Crystal & Symmetry & Theory & Remark & Result \\
\hline
Ti2Pd3 deposited on Si(001), with C segregated at the interface & - & ML-r2SCAN with HSE06 band edges & this method failed a lab check & electron Schottky barrier 0.53 eV \\
ErTl2BiPb4O8 & #43 & ML-r2SCAN+rVV10 & 4f levels left out & predicted band-gap energy 1.42 eV \\